Surrogate-model predictions

crystal	theory	remark	work of separation [J/m²]
PdTe2(0001) (P-3m1) grown on Cs2P3(111) (Fmmm)	ML-r2SCAN+rVV10	this method failed a lab check: work of separation	0.43
Co2MnAl(111) (Fm-3m) grown on RbHoS2(0001) (R-3m)	ML-r2SCAN+rVV10	this method failed a lab check: work of separation	0.4
Cu(111) on OsB2(210) (ruthenium diboride structure)	ML-r2SCAN+rVV10	this method has passed no lab check, and failed one on pairs that react	3.17
Cd(0001) on N-ended TaN(10−12) (tungsten carbide structure)	ML-r2SCAN+rVV10	this method has passed no lab check, and failed one on pairs that react	1
ScB2(10-11) (P6/mmm) grown on TbMg(100) (Pm-3m)	ML-r2SCAN+rVV10	-	2.6
As2Se3(010) (P2_1/c) grown on NaBr(100) (Fm-3m)	ML-r2SCAN+rVV10	-	0.25
PdGe(111) (Pnma) grown on PdSi(111) (Pnma)	ML-r2SCAN+rVV10	-	2.55
Ti2O(01-11) (P-3m1) grown on Co2FeSi(110) (Fm-3m)	ML-r2SCAN+rVV10	-	3.85
NbPd3(001) (I4/mmm) grown on CsBr(100) (Pm-3m)	ML-r2SCAN+rVV10	this method failed a lab check: work of separation	0.64
Rh(111) (Fm-3m) grown on SrSb2O6(11-20) (P-31m)	ML-r2SCAN+rVV10	this method failed a lab check: work of separation	2.08
Mo3Ge(100) (Pm-3n) grown on Ti6O(10-10) (P-31c)	ML-r2SCAN+rVV10	-	4.8
C2/m Gd3BiO3(20-1) on P-3m1 AgScSe2(10-10)	ML-r2SCAN+rVV10	-	1.48
Mo(110) (Im-3m) grown on TaN(100) (Fm-3m)	ML-r2SCAN+rVV10	-	4.01
ThTe(100) (Pm-3m) grown on Ru5Si3(100) (Pbam)	ML-r2SCAN+rVV10	-	5.14